# A fitted model's guesses

We ran ML-r2SCAN+rVV10 on the Sn–Si antisite pair in SnSiTe3 in P-31m (charge: 0) and found that its swap energy ΔE_swap for two nearby atoms is 1.11 eV.
We ran ML-DFT (r2SCAN) on the La–Mg antisite pair in LaMgTa2Ge2 in P4/mmm (charge: 0) and found that its swap energy ΔE_swap for two nearby atoms is 1.86 eV.
We ran ML-DFT (r2SCAN) on the Ca–Pd antisite pair in CaPdCu4 in Cmmm (charge: 0) and found that its swap energy ΔE_swap for two nearby atoms is 2.45 eV.
We ran ML-DFT (r2SCAN) on the Al–Pt antisite pair in Pt9Ga2Al in P4/mmm (charge: 0) and found that its swap energy ΔE_swap for two nearby atoms is 0.92 eV.
We ran ML-DFT (r2SCAN) on the Mg–Cu antisite pair in güggenite (MgCu2O3) (charge: 0) and found that its swap energy ΔE_swap for two nearby atoms is 0.58 eV.
When Ca and Fe on each other's sites in Ca3Yb2Fe4O12 in I-4m2 (charge: 0) is calculated with ML-DFT (r2SCAN), the swap energy ΔE_swap for two nearby atoms is 1.89 eV.
When the O–Ga antisite pair in Ga2O3 in Pnma (charge: 0) is calculated with ML-DFT (r2SCAN), the swap energy ΔE_swap for two nearby atoms is 9.86 eV.
When the Cd–Zn antisite pair in CdZnO2 in Pmc21 (charge: 0) is calculated with ML-DFT (r2SCAN), the swap energy ΔE_swap for two nearby atoms is 0.01 eV.
When the Ba–La antisite pair in BaLa2Cu2O6 in I4/mmm (charge: 0) is calculated with ML-DFT (r2SCAN), the swap energy ΔE_swap for two nearby atoms is 1.03 eV.
When Sr and Mg on each other's sites in SrMg2N2 in P-3m1 (charge: 0) is calculated with ML-DFT (r2SCAN), the swap energy ΔE_swap for two nearby atoms is 2.88 eV.
When the Ga–Ca antisite pair in Ca10Mg14VGa7O46 in P21/m (charge: 0) is calculated with ML-r2SCAN+U, the swap energy ΔE_swap for two nearby atoms is 1.92 eV.
When Fe and W on each other's sites in W2FeGa2 in P4/mbm (charge: 0) is calculated with ML-DFT (r2SCAN), the swap energy ΔE_swap for two nearby atoms is 0.60 eV.
We ran ML-DFT (r2SCAN) on the Mn–Cu antisite pair in Mn6Cu16P7 in Fm-3m (charge: 0) and found that its swap energy ΔE_swap for two nearby atoms is 0.66 eV.
When the Ir–V antisite pair in VIrP in Pnma (charge: 0) is calculated with ML-DFT (r2SCAN), the swap energy ΔE_swap for two nearby atoms is 2.36 eV.
When the Sn–Au antisite pair in ScAu2Sn in P4/mmm (charge: 0) is calculated with ML-DFT (r2SCAN), the swap energy ΔE_swap for two nearby atoms is 0.63 eV.
When Ir and Se on each other's sites in Y6IrSe2 in P-62m (charge: 0) is calculated with ML-DFT (r2SCAN), the swap energy ΔE_swap for two nearby atoms is 0.87 eV.
We ran ML-DFT (r2SCAN) on the Cd–Mg antisite pair in MgCdSi2P4 in I-4 (charge: 0) and found that its swap energy ΔE_swap for two nearby atoms is -0.01 eV.
When the Ca–Ta antisite pair in Ca2Ta2O7 in Cmc21 (charge: 0) is calculated with ML-DFT (r2SCAN), the swap energy ΔE_swap for two nearby atoms is 2.65 eV.
We ran ML-r2SCAN+rVV10 on the Ge–In antisite pair in InGeSe3 in P-31m (charge: 0) and found that its swap energy ΔE_swap for two nearby atoms is 1.96 eV.
When the Ge–Hf antisite pair in HfGeTe4 in Cmc21 (charge: 0) is calculated with ML-r2SCAN+rVV10, the swap energy ΔE_swap for two nearby atoms is 0.93 eV.
When the Co–Mn antisite pair in Sr2CoMn2O7 in P-421m (charge: 0) is calculated with ML-r2SCAN+U, the swap energy ΔE_swap for two nearby atoms is 0.74 eV.
When the Ba–Ge antisite pair in BaGeS2 in P21/c (charge: 0) is calculated with ML-r2SCAN+rVV10, the swap energy ΔE_swap for two nearby atoms is 2.15 eV.
We ran ML-DFT (r2SCAN) on Ni and Si on each other's sites in BaNi2Si2 in I4/mmm (charge: 0) and found that its swap energy ΔE_swap for two nearby atoms is 1.95 eV.
When the Pd–Al antisite pair in ZnPdAl in Pnma (charge: 0) is calculated with ML-DFT (r2SCAN), the swap energy ΔE_swap for two nearby atoms is 1.19 eV.